Estimated by a model fitted to DFT

[surrogate r²SCAN+rVV10] CaTiO3(001) [Pnma]/Y2O3(110) [Ia-3]: ideal work of separation = 1.4 J/m2
[surrogate r²SCAN+rVV10] Mo3Al2C(110) [P4132]/PtSn(10-10) [P63/mmc]: ideal work of separation = 2.8 J/m2
[surrogate r²SCAN+rVV10] AuZn(110) [Pm-3m]/CdSnAs2(101) [I-42d] (remark: this method failed a lab check: work of separation): ideal work of separation = 1.2 J/m2
[surrogate r²SCAN+rVV10] MoB2(10-14) [R-3m]/MgIn2S4(100) [Fd-3m] (remark: this method failed a lab check: work of separation): ideal work of separation = 1.6 J/m2
[surrogate r²SCAN+rVV10] P4132 Mo3Al2C(100) on F-43m LiZnN(100) (remark: this method failed a lab check: work of separation): ideal work of separation = 2.9 J/m2
[surrogate r²SCAN+rVV10] AuI(001) [P42/ncm]/Ba3P4(110) [Fdd2]: ideal work of separation = 0.5 J/m2
[surrogate r²SCAN+rVV10] I4/mmm TiGa3(001) on F-43m NbFeSb(100) (remark: this method failed a lab check: work of separation): ideal work of separation = 3.1 J/m2
[surrogate r²SCAN+rVV10] ErMg(110) [Pm-3m]/Pt2Si(100) [I4/mmm]: ideal work of separation = 3.6 J/m2
[surrogate r²SCAN+rVV10] LuVO4(100) [I41/amd]/Ag2GeS3(110) [Cmc21]: ideal work of separation = 0.6 J/m2
[surrogate r²SCAN+rVV10] KO(010) [Cmce]/Ca3GeO(121) [Imma]: ideal work of separation = 0.7 J/m2
[surrogate r²SCAN+rVV10] Sr2SnS4(100) [Ama2]/Ca2Ta2O7(110) [Fd-3m]: ideal work of separation = 0.6 J/m2
[surrogate r²SCAN+rVV10] Pm-3m ScAl3(111) on P-3m1 Nd2O3(0001) (remark: this method failed a lab check: work of separation): ideal work of separation = 1.2 J/m2
[surrogate r²SCAN+rVV10] Pt(111) [Fm-3m]/Nb21S8(110) [I4/m]: ideal work of separation = 5.4 J/m2
[surrogate r²SCAN+rVV10] Ni(100) [Fm-3m]/BaHCl(101) [P4/nmm] (remark: this method failed a lab check: work of separation): ideal work of separation = 1.2 J/m2
[surrogate r²SCAN+rVV10] Pt3Ge2(100) [Pnma]/La2SiO5(100) [P21/c] (remark: this method failed a lab check: work of separation): ideal work of separation = 1.2 J/m2
[surrogate r²SCAN+rVV10] PrH2(111) [Fm-3m]/ZnSe(110) [F-43m] (remark: this method failed a lab check: work of separation): ideal work of separation = 1 J/m2
[surrogate r²SCAN+rVV10] Mo3B2(201) [P4/mbm]/NbAs(101) [I41md]: ideal work of separation = 3.6 J/m2
[surrogate r²SCAN+rVV10] MoP(0001) [P-6m2]/InF3(01-12) [R-3c] (remark: this method failed a lab check: work of separation): ideal work of separation = 2.2 J/m2
[surrogate r²SCAN+rVV10] P21/m Nb2Se3(10-1) on Fm-3m NaCl(110) (remark: this method failed a lab check: work of separation): ideal work of separation = 0.3 J/m2
[surrogate r²SCAN+rVV10] PtAl(111) [P213]/LaPb3(100) [Pm-3m]: ideal work of separation = 2.5 J/m2
[surrogate r²SCAN+rVV10] TiGe2(010) [Fddd]/GaPO4(0001) [P3121] (remark: this method failed a lab check: work of separation): ideal work of separation = 1.8 J/m2
[surrogate r²SCAN+rVV10] Pd3Sn(110) [Pm-3m]/Pt3Si(11-1) [C2/m]: ideal work of separation = 3.2 J/m2
[surrogate r²SCAN+rVV10] Pm-3m TbMg(100) on F-43m CdSe(110) (remark: this method failed a lab check: work of separation): ideal work of separation = 2.3 J/m2
[surrogate r²SCAN+rVV10] CsPbBr3(110) [Pm-3m]/LaYO3(100) [Pnma]: ideal work of separation = 0.7 J/m2
[surrogate r²SCAN+rVV10] TaC(100) [Fm-3m]/RbBr(110) [Fm-3m] (remark: this method failed a lab check: work of separation): ideal work of separation = 0.4 J/m2
[surrogate r²SCAN+rVV10] LaPb3(111) [Pm-3m]/Ni3Sn4(001) [C2/m]: ideal work of separation = 1.5 J/m2
[surrogate r²SCAN+rVV10] P63/mmc Mg(0001) on P42/nmc HfO2(101) (remark: this method failed a lab check: work of separation): ideal work of separation = 0.8 J/m2
[surrogate r²SCAN+rVV10] NbAs(001) [I41md]/MgTe2(100) [Pa-3] (remark: this method failed a lab check: work of separation): ideal work of separation = 2 J/m2
[surrogate r²SCAN+rVV10] Co(111) [Fm-3m]/ZnTiO3(0001) [R-3] (remark: this method failed a lab check: work of separation): ideal work of separation = 1 J/m2
[surrogate r²SCAN+rVV10] NaHoS2(10-14) [R-3m]/SiS2(010) [Ibam]: ideal work of separation = 0.3 J/m2
[surrogate r²SCAN+rVV10] Cu(111) [Fm-3m]/V3B2(100) [P4/mbm]: ideal work of separation = 4.1 J/m2
[surrogate r²SCAN+rVV10] Cd(0001) on NbSi2(0001) (remark: this method has passed no lab check, and failed one on pairs that react): ideal work of separation = 1.9 J/m2